These calculated values have been blurred a little, so none is exact

[approximate HSE06] polar orthorhombic HfO2 (Pca21), H atom at an interstitial site beside a Sr atom occupying a Hf site (remark: the host may rearrange around Sr_Hf–H_i(+2); the host may rearrange around Sr_Hf–H_i(+1)): thermodynamic charge transition level (+2/+1) from the valence band = 0.96 eV